Surrogate-model predictions

{"compound": "YOF", "space_group": "R-3m", "system": "Na migration by the vacancy mechanism, rhombohedral, on Y's site, paired with a vacancy of Y, charge -5", "method": "surrogate DFT (r2SCAN)", "migration barrier [eV]": 2.65}
{"compound": "ordered Hf0.5Zr0.5O2", "space_group": "Pc", "system": "Cr–Ta defect pair (Cr(i)–Ta(Hf)), an ordered alloy", "method": "ML-predicted hybrid DFT (HSE06)", "remark": "shallow levels aren't counted", "triple donor level (2+/3+) above Ev [eV]": 2.76}
{"compound": "sinoite (Si2N2O)", "system": "K–F defect pair (K(Si)–F(O))", "method": "ML-predicted hybrid DFT (HSE06)", "remark": "shallow levels aren't counted", "transition level (4−/2−) above Ev [eV]": 6.04}
{"compound": "ZB GaAs", "system": "Ti–Ti defect pair (Ti(Ga)–Ti(Ga))", "method": "surrogate hybrid DFT (HSE06)", "E_bind for Ti(Ga)^1+ + Ti(Ga)^1+ -> (Ti(Ga)–Ti(Ga))^2+ (positive = bound) [eV]": -0.26}
{"compound": "2H-MoS2", "system": "N–O defect pair (N(i)–O(S))", "method": "estimated hybrid DFT (HSE06)", "E_bind for O(S)^0 + N(i)^1+ -> (O(S)–N(i))^1+ (positive = bound) [eV]": 0.61}
{"compound": "alpha-quartz GeO2", "system": "Fe–F defect pair (Fe(Ge)–F(O))", "method": "ML-predicted hybrid DFT (HSE06)", "remark": "shallow levels aren't counted", "transition level (2−/0) above Ev [eV]": 5.14}
{"compound": "wurtzite AlN", "system": "Ta–Mg defect pair (Ta(Al)–Mg(Al))", "method": "ML-hybrid DFT (HSE06)", "E_bind for Mg(Al)^1- + Ta(Al)^2+ -> (Mg(Al)–Ta(Al))^1+ (positive = bound) [eV]": 1.11}
{"compound": "bixbyite Y2O3", "system": "Na–Zn defect pair (Na(i)–Zn(Y))", "method": "ML-estimated hybrid DFT (HSE06)", "E_bind for Zn(Y)^3- + Na(i)^1+ -> (Zn(Y)–Na(i))^2- (positive = bound) [eV]": 1.72}
{"compound": "rutile TiO2", "space_group": "P42/mnm", "system": "N–Ge defect pair (N(O)–Ge(Ti))", "method": "ML-estimated hybrid DFT (HSE06)", "E_bind for Ge(Ti)^0 + N(O)^5+ -> (Ge(Ti)–N(O))^5+ (positive = bound) [eV]": 0.36}
{"compound": "sphalerite-type CdTe", "system": "Ti–C defect pair (Ti(Cd)–C(Te))", "method": "surrogate hybrid DFT (HSE06)", "remark": "shallow levels aren't counted", "double acceptor level (2−/1−) above Ev [eV]": 1.47}
{"compound": "beta-Ga2O3", "space_group": "C2/m", "system": "C on O's site next to Ga on O's site", "method": "ML-predicted hybrid DFT (HSE06)", "remark": "shallow levels aren't counted", "transition level (5+/7+) below Ec [eV]": 2.94}
{"compound": "h-BN", "space_group": "P63/mmc", "system": "Ti–N defect pair (Ti(B)–N(B))", "method": "surrogate hybrid DFT (HSE06)", "remark": "shallow levels aren't counted", "acceptor level (1−/0) above Ev [eV]": 4.01}
{"compound": "wurtzite GaN", "space_group": "P63mc", "system": "Ga–Ta defect pair (Ga(i)–Ta(Ga))", "method": "ML-predicted hybrid DFT (HSE06)", "remark": "shallow levels aren't counted", "transition level (3+/5+) above Ev [eV]": 0.92}
{"compound": "Si-I", "system": "Se–Mn defect pair (Se(Si)–Mn(Si))", "method": "surrogate hybrid DFT (HSE06)", "remark": "shallow levels aren't counted", "double donor level (1+/2+) above Ev [eV]": 0.01}
{"compound": "2H-WS2", "system": "Sc–Cl defect pair (Sc(W)–Cl(S))", "method": "estimated hybrid DFT (HSE06)", "E_bind for neutral defects (positive = bound) [eV]": 2.23}
{"compound": "c-BAs", "system": "H–W defect pair (H(i)–W(B))", "method": "ML-predicted hybrid DFT (HSE06)", "E_bind for p-type limit, EF = Ev (positive = bound) [eV]": 0.73}